{"formula": "Li4RhH5 (lithium rhodium hydride)", "sg": "I4/mmm", "case": "(001)-oriented surface", "xc": "ML-r²SCAN", "work function Φ [eV]": 2.7}
{"formula": "hexagonal CdSe(10-10)/4H SiC(11-20)", "xc": "ML-r²SCAN+rVV10 with HSE06 band edges", "valence-band edge of the film above that of the substrate [eV]": 0.3}
{"formula": "Ba2Pt2In intermetallic", "sg": "Immm", "xc": "ML-r²SCAN", "predicted E_g [eV]": 0.0}
{"formula": "Pb2ZrMoO6 (lead zirconium molybdenum oxide)", "sg": "C2", "xc": "ML-r²SCAN+U", "bulk modulus B_0 [GPa]": 136}
{"formula": "NiZn3O4 (nickel zinc oxide)", "sg": "Pmn2_1", "case": "missing Ni atom, in the growth limit that most favours this defect", "xc": "ML-r²SCAN with HSE06 band edges", "remark": "further charges may be stable", "midgap formation energy [eV]": 3.0}
{"formula": "amorphous Si69La31 oxynitride with 35% N", "xc": "an ML model of a learned potential", "volumetric mass density [g/cm3]": 4.1}
{"formula": "amorphous In39Ga37Zr17Hf7 oxide", "xc": "ML-r²SCAN+rVV10", "remark": "a learned potential made the glass", "modulus of elasticity [GPa]": 117}
{"formula": "rhombohedral RbLuSe2(0001)/cubic InAs(111)B", "xc": "ML-r²SCAN+rVV10 with HSE06 band edges", "valence-band edge of the film above that of the substrate [eV]": -0.7}